Estimates for ideal, clean interfaces

surrogate r²SCAN+rVV10 gives the fcc Au(111)/orthorhombic BaNb2O6(010) interface (remark: this method failed a lab check: work of separation) a work of separation W_sep of 0.48 J/m².
surrogate r²SCAN+rVV10 predicts that the cubic YIr2(110)/CsCl-type ThTe(110) interface has a work of separation W_sep of 3.76 J/m².
surrogate r²SCAN+rVV10 gives the body-centered tetragonal In(001)/orthorhombic RuB2(100) interface a work of separation W_sep of 2.01 J/m².
surrogate r²SCAN+rVV10 predicts that the defect chalcopyrite ZnIn2Se4(100)/rock-salt KH(100) interface has a work of separation W_sep of 0.21 J/m².
surrogate r²SCAN+rVV10 gives Cmme Pb2OClF(010) on F-43m GaAs(110) a work of separation W_sep of 0.57 J/m².
surrogate r²SCAN+rVV10 gives P6/mmm YSi2(10-10) on Fd-3m NdPt2(110) a work of separation W_sep of 3.21 J/m².
surrogate r²SCAN+rVV10 predicts that P4/mbm V3B2(201) on Fm-3m CsF(110) (remark: this method failed a lab check: work of separation) has a work of separation W_sep of 0.95 J/m².
surrogate r²SCAN+rVV10 predicts that the rhombohedral MoB2(01-12)/CsCl-type NdCd(110) interface has a work of separation W_sep of 2.78 J/m².
surrogate r²SCAN+rVV10 predicts that the tetragonal Fe2B(001)/hexagonal Ta2AlC(0001) interface has a work of separation W_sep of 5.58 J/m².
surrogate r²SCAN+rVV10 predicts that the rhombohedral Ba3As2O8(0001)/hexagonal K3P(0001) interface has a work of separation W_sep of 0.99 J/m².
surrogate r²SCAN+rVV10 gives the Ga(010)–MgWO4(−111) (wolframite structure) interface (remark: this method failed a lab check: a work of adhesion's change between two substrates) a work of separation W_sep of 0.67 J/m².
surrogate r²SCAN+rVV10 gives Fm-3m Pt(100) on Pm-3n Mo3Si(100) a work of separation W_sep of 5.35 J/m².
surrogate r²SCAN+rVV10 gives Cmcm TiSi2(010) on P-6m2 TaN(11-20) a work of separation W_sep of 3.63 J/m².
surrogate r²SCAN+rVV10 gives the Be(0001)–TeO2(101) (paratellurite structure) interface (remark: this method failed a lab check: a work of adhesion's change between two substrates) a work of separation W_sep of 0.96 J/m².
surrogate r²SCAN+rVV10 gives the trigonal Co2AlSi2(11-20)/cubic HfN(100) interface a work of separation W_sep of 2.53 J/m².
surrogate r²SCAN+rVV10 predicts that the orthorhombic Ta5B6(111)/hexagonal C(0001) interface has a work of separation W_sep of 0.61 J/m².
surrogate r²SCAN+rVV10 gives the hexagonal Ti(0001)/trigonal CaZn2As2(0001) interface (remark: this method failed a lab check: work of separation) a work of separation W_sep of 2.69 J/m².
surrogate r²SCAN+rVV10 predicts that R3m GeTe(11-20) on I41/a CaWO4(101) has a work of separation W_sep of 0.42 J/m².
surrogate r²SCAN+rVV10 predicts that the tetragonal HfO2(100)/trigonal Li2ZrF6(10-10) interface has a work of separation W_sep of 1.04 J/m².
surrogate r²SCAN+rVV10 gives P63/mmc Ta3AlC2(0001) on P-3m1 CaZn2As2(0001) (remark: this method failed a lab check: work of separation) a work of separation W_sep of 2.5 J/m².
surrogate r²SCAN+rVV10 gives the cubic BaZrO3(100)/orthorhombic PdP2O6(010) interface a work of separation W_sep of 0.78 J/m².
surrogate r²SCAN+rVV10 predicts that the hexagonal MnAs(10-10)/cubic SrO(100) interface (remark: this method failed a lab check: work of separation) has a work of separation W_sep of 0.63 J/m².
surrogate r²SCAN+rVV10 predicts that the Zn(0001)–HfC(110) (rock salt structure) interface (remark: this method has passed no lab check, and failed one on pairs that react) has a work of separation W_sep of 3.09 J/m².
surrogate r²SCAN+rVV10 gives P63/mmc Ti(10-10) on P4/mmm FeNi(100) a work of separation W_sep of 4.61 J/m².